Estimates from a network trained on simulations for real and hypothetical materials (not simulated directly):

According to ML-r²SCAN+rVV10, amorphous SiCaAlOx (Si:Ca:Al = 66:22:12) (remark: a learned potential made the glass) has a gravimetric density of 2.55 g/cc. At the ML-r2SCAN level, a RhOs electrode on HfSiO₄ (remark: a learned potential made the glass; this method failed a lab check) shows an effective work function of the metal on the dielectric of 4.79 eV. According to ML-r2SCAN, Mg₂Er deposited on AlP(110) has an interfacial energy σ of -0.35 J/m2. According to ML-r2SCAN, Dy₂HfSi₄Ir₃ (space group Pm, #6) has a room-temperature resistivity of 43.0 μΩ-cm. At the ML-r2SCAN level, Nb₄Ca₃O₂ (space group C2/m, #12) shows a formation energy per atom of -1.17 eV atom⁻¹. At the ML-r²SCAN+rVV10 level, W(110) on SnO(001) (litharge structure) (remark: this method failed a lab check) shows a W_sep of 1.85 J/m2. According to ML-r²SCAN+rVV10 with HSE06 band edges, the ZrC(100)/1L ZrS₂ contact (remark: this method failed a lab check) has an electron barrier height of 0.27 eV. According to ML-r²SCAN+rVV10 with HSE06 band edges, an Al(111) coating on diamond-type C(110) has an electron barrier height of 4.15 eV. At the ML-r²SCAN+U level, Ca₂BaPuO₆ (space group Pc, #7) shows an electron effective mass m* of 33 mₑ. According to ML-r2SCAN, amorphous SiO2/HfO2 with an oxide layer of 75% Sn and 25% Rb (remark: a learned potential made the glass; this method failed a lab check; the HfO2 is largely crystalline) has a V_th shift of -0.588 V. At the ML-r²SCAN+D3 level, amorphous Ge–Si–As–S (22 at.% Ge, 7 at.% Si, 12 at.% As and 59 at.% S) (remark: a learned potential made the glass) shows an energy of formation (E_form) of -0.29 eV atom⁻¹. At the ML-r2SCAN level, a (100)-oriented BaMgAuGe₃ surface (space group Fmmm, #69) shows a vacuum work function of 3.61 eV.